Estimated by a model fitted to DFT

Y (0001)/thortveitite-structured Y2Si2O7 (111) interface / ML-estimated r2SCAN+rVV10 (remark: this method failed a lab check: a work of adhesion's change between two substrates) / work of separation: 1.57 J/m²